Surrogate-model predictions

1. bixbyite In2O3, 1NN complex of the Zn_In substitutional defect with S substituting for O: estimated HSE06 pair binding energy at total charge +5 3.9 eV
2. 4H-SiC, substitutional Au on the C sublattice paired with a C_i interstitial: ML-predicted HSE06 binding energy of the complex formed via Au_C(-1) + C_i(0) → Au_C–C_i(-1) 2.38 eV
3. wurtzite BeO, Sb_int in charge state +3: estimated r2SCAN kinetic barrier to long-range diffusion 2.62 eV
4. silicon, Ba_int [+2]: ML-predicted r2SCAN energy barrier for diffusion (excluding formation) 1.34 eV